Rough figures, taken from calculations and perturbed at random

We ran approximate r2SCAN on C hopping via vacancies in AlN (P63mc) (wurtzite, on N's site, paired with a vacancy of N, charge 0) and found that its migration barrier (within the (0 0 1) plane) is 4.89 eV.
We ran approximate HSE06 on substitutional Ca on the Al sublattice next to Si replacing an Al atom in α-Al2O3 and found that its CBM-referenced depth of ε(0/-2) is 0.7 eV.
When Zr on Si's site next to interstitial O in α-quartz SiO2 is calculated with approximate HSE06, the E_C − ε(-1/-2) is 3.17 eV.
We ran approximate HSE06 on the nearest-neighbour configuration of the Zr_Ga substitutional defect and the C_O substitutional defect in beta-Ga2O3 and found that its binding energy (positive if they attract) (between neutral defects) is 0.16 eV.
We ran approximate r2SCAN on interstitial Zr in the +4 charge state in HfO2 (Pca21) (polar orthorhombic) (remark: r2SCAN's barrier changed by +0.48 eV from the smaller supercell to the larger, so it may not be converged in the cell's size) and found that its energy barrier for diffusion (excluding formation) (along [0 0 1]) is 2.64 eV.
When the nearest-neighbour pair of Ga at a site normally held by Hf and a vacancy left by a missing O atom in HfZrO4 (Pc) (an ordered alloy) is calculated with approximate HSE06, the thermodynamic -2/-3 level above the valence band is 5.78 eV.
We ran approximate HSE06 on Pd atom at an interstitial site in the 0 charge state in GeO2 (P42/mnm) (rutile) and found that its long-range migration barrier (along [0 0 1]) is 0.32 eV.
When carbon on the nitrogen site next to a vacant boron site in h-BN (P63/mmc) is calculated with approximate HSE06 (remark: C_N–v_B(-3) may not be converged; C_N–v_B can rearrange into a lower defect; v_B(-3) may not be converged; v_B can rearrange into a lower defect), the binding energy (positive if they attract) (Fermi level at the conduction band's bottom) is -2.13 eV.
When C on N's site next to C on Si's site in beta-Si3N4 is calculated with approximate HSE06, the transition level above valence band (+1/0) is 0.27 eV.
We ran approximate HSE06 on B at a Si site paired with a H atom at an interstitial site in HfSiO4 (I41/amd) and found that its thermodynamic charge transition level (0/-2) from the valence band is 5.98 eV.
When Ga on the In site next to a missing In atom in bixbyite In2O3 (Ia-3) is calculated with approximate HSE06, the binding energy (positive if they attract) (Ga_In(0) + v_In(-1) → Ga_In–v_In(-1)) is 0.26 eV.
When Mg on C's site in diamond is calculated with approximate HSE06, the -1/-2 charge-state transition energy above the VBM is 3.23 eV.